Estimated by a model fitted to DFT

I41/a SrMoO4(001) with a Pm-3n V3Sn(100) overlayer by surrogate r²SCAN+rVV10 (remark: this method failed a lab check: work of separation) → work of separation 1.6 J/m²
P63mc AlN(10-10) with a 6H SiC(10-10) overlayer by surrogate r²SCAN+rVV10 → work of separation 4.41 J/m²
P4/mmm CuAu(110) on P42/mmc PtS(100) by surrogate r²SCAN+rVV10 (remark: this method failed a lab check: work of separation) → work of separation 2.1 J/m²
R-3 ZnSnF6(01-12) with a P63/mmc Mg(10-10) overlayer by surrogate r²SCAN+rVV10 (remark: this method failed a lab check: work of separation) → work of separation 3.47 J/m²
Fm-3m Rb2Se(110) with a P4/mmm FeNi(001) overlayer by surrogate r²SCAN+rVV10 (remark: this method failed a lab check: work of separation) → work of separation 0.82 J/m²
P-4m2 AlInAs2(100) [zincblende (110)] with a Fm-3m ZrN(100) overlayer by surrogate r²SCAN+rVV10 (remark: this method failed a lab check: work of separation) → work of separation 1.18 J/m²
P63mc CdS(0001)B on P-3m1 Mg3Sb2(0001) by surrogate r²SCAN+rVV10 → work of separation 1.16 J/m²
P63mc ZnO(11-20) with a Cm InGa3N4(010) [wurtzite (11-20)] overlayer by surrogate r²SCAN+rVV10 → work of separation 3.35 J/m²
Cmcm LaRh(001) with a Pm-3m TiRe(100) overlayer by surrogate r²SCAN+rVV10 → work of separation 3.59 J/m²
Pnnm NiSb2(101) with an I4/mcm Ir3Si(101) overlayer by surrogate r²SCAN+rVV10 → work of separation 2.45 J/m²
P312 SrGeTeO6(11-20) with a P63/mmc AuSn(10-10) overlayer by surrogate r²SCAN+rVV10 (remark: this method failed a lab check: work of separation) → work of separation 1.55 J/m²
interface between Ni(111) and Sr-terminated orthorhombic perovskite-type SrHfO3(101) by surrogate r²SCAN+rVV10 (remark: this method failed a lab check: a work of adhesion's change between two substrates) → work of separation 1.43 J/m²
P212121 BaSiO3(001) with a Fm-3m Cu(110) overlayer by surrogate r²SCAN+rVV10 (remark: this method failed a lab check: work of separation) → work of separation 0.79 J/m²
P42/mnm FeGa3(101) with a P3121 Te(10-10) overlayer by surrogate r²SCAN+rVV10 → work of separation 1.69 J/m²
R-3c NdAlO3(0001) with a P63/mmc Ho(0001) overlayer by surrogate r²SCAN+rVV10 (remark: this method failed a lab check: work of separation) → work of separation 2.24 J/m²
Pnma Ba3GeO(010) with an I41/amd YSi2(101) overlayer by surrogate r²SCAN+rVV10 (remark: this method failed a lab check: work of separation) → work of separation 1.49 J/m²
Pnma ScAlO3(001) with a P-3m1 Pr2O2S(0001) overlayer by surrogate r²SCAN+rVV10 → work of separation 1.38 J/m²
Pm-3m YB6(110) with an I4/mmm WSi2(001) overlayer by surrogate r²SCAN+rVV10 → work of separation 3.03 J/m²
Pm-3n Nb3Pt(110) with a R-3m LiPb(01-12) overlayer by surrogate r²SCAN+rVV10 → work of separation 2.46 J/m²
Pnnm CrB4(101) with a R-3m Sb(0001) overlayer by surrogate r²SCAN+rVV10 → work of separation 1.25 J/m²
I4/mcm CuAl2(110) with a Pm-3m TmTl(110) overlayer by surrogate r²SCAN+rVV10 → work of separation 2.05 J/m²
I-42m Zr3GeO8(101) with a R-3m Y2C(0001) overlayer by surrogate r²SCAN+rVV10 (remark: this method failed a lab check: work of separation) → work of separation 2.41 J/m²
I-43m Ca4Al6O13(100) with a C2/m Ni3Sn4(001) overlayer by surrogate r²SCAN+rVV10 (remark: this method failed a lab check: work of separation) → work of separation 0.58 J/m²
P42/mnm TiO2(100) with a Pbcn MgTe2O5(010) overlayer by surrogate r²SCAN+rVV10 → work of separation 0.57 J/m²